Estimated by a model fitted to DFT

Within ML-estimated HSE06, the hafnium–phosphorus complex (Hf(W)–P(S)) in 2H-tungsten disulfide is found to have a binding energy Eb ((Hf(W)-P(S))⁻² from Hf(W)⁻¹ + P(S)⁻¹, isolated defects minus complex) of -0.43 eV.
The iron–antimony complex (Fe(Sn)–Sb(Sn)) in rutile tin dioxide [P4₂/mnm, #136] was studied in surrogate HSE06, where its binding energy Eb (neutral pair from neutral constituents, isolated defects minus complex) equals 0.11 eV.
Within estimated HSE06, the potassium–sodium complex (Kᵢ–Naᵢ) in silicon (Si) is found to have a binding energy Eb (Fermi level at the conduction band minimum, isolated defects minus complex) of -0.25 eV.
Within ML-predicted HSE06, the fluorine–magnesium complex (F(C)–Mg(C)) in 4H-silicon carbide is found to have a binding energy Eb ((F(C)-Mg(C))⁺³ from F(C)⁺³ + Mg(C)⁰, isolated defects minus complex) of 1.7 eV.
The carbon–phosphorus complex (C(La)–P(La)) in hexagonal lanthanum oxide was studied in surrogate HSE06, where its binding energy Eb ((C(La)-P(La))⁺⁶ from C(La)⁺⁴ + P(La)⁺², isolated defects minus complex) equals 0.4 eV.
The molybdenum–hydrogen complex (Mo(Ga)–Hᵢ) in gallium arsenide (GaAs) was studied in estimated HSE06, where its binding energy Eb ((Mo(Ga)-Hᵢ)⁺¹ from Mo(Ga)⁰ + Hᵢ⁺¹, isolated defects minus complex) equals 0.74 eV.
Within ML-HSE06, the bromine–indium complex (Br(O)–In(Ga)) in β-gallium oxide is found to have a binding energy Eb (Fermi level at the conduction band minimum, isolated defects minus complex) of -0.14 eV.
Within surrogate HSE06, the aluminum–potassium complex (Al(Ga)–Kᵢ) in gallium nitride (GaN) is found to have a binding energy Eb (neutral pair from neutral constituents, isolated defects minus complex) of 0.05 eV.
In on Ge's site next to interstitial N in diamond-cubic Ge [Fd-3m] was studied in estimated HSE06, where its binding energy Eb (neutral pair from neutral constituents, isolated defects minus complex) equals 1.02 eV.
Fe on Zn's site next to Mn on Zn's site in zinc-blende ZnS [F-43m] was studied in ML-HSE06, where its binding energy Eb ((Fe(Zn)-Mn(Zn))⁰ from Fe(Zn)⁰ + Mn(Zn)⁰, isolated defects minus complex) equals 0.21 eV.
Within ML-predicted HSE06, the zirconium–nitrogen complex (Zr(Si)–Nᵢ) in hafnon (hafnium silicate) is found to have a binding energy Eb (Fermi level at the conduction band minimum, isolated defects minus complex) of -0.21 eV.
Within surrogate HSE06, the iron–hafnium complex (Fe(Al)–Hf(La)) in rhombohedral lanthanum aluminate is found to have a binding energy Eb (neutral pair from neutral constituents, isolated defects minus complex) of 1.76 eV.